Estimated by a model fitted to DFT

Formula, Functional, Remark, Work of separation [J/m²]
LaCuO₃ (011̄2) deposited on SiGe (110), estimated r2SCAN+rVV10, this method failed a lab check: work of separation, 4
Fd-3m LaPt2(110) on Pm-3m PrMg(110), estimated r2SCAN+rVV10, -, 2.66
TbZn (110) deposited on AgAlS₂ (101), estimated r2SCAN+rVV10, this method failed a lab check: work of separation, 1.91
BaSnO₃ (110) deposited on MgTe₂O₅ (001), estimated r2SCAN+rVV10, -, 0.58
Au (111)/OsB₂ (210) stack, estimated r2SCAN+rVV10, "this method has passed no lab check, and failed one on pairs that react", 2.36
AlO₂H (100) deposited on cubic CdS (110), estimated r2SCAN+rVV10, -, 0.6
NdHg (110) deposited on MgPd (110), estimated r2SCAN+rVV10, -, 2.01
Fm-3m K2PdCl6(111) on R-3m Bi2Te3(0001), estimated r2SCAN+rVV10, -, 0.22
HoTl (110) deposited on SrTiO₃ (110), estimated r2SCAN+rVV10, this method failed a lab check: work of separation, 2.22
LaH₂ (111) deposited on ZnGa₂S₄ (100), estimated r2SCAN+rVV10, this method failed a lab check: work of separation, 1.36
ThGe (100) deposited on Sr (101̄0), estimated r2SCAN+rVV10, -, 1.2
NdS (100) deposited on Ni₃Se₂ (101̄1), estimated r2SCAN+rVV10, -, 1.6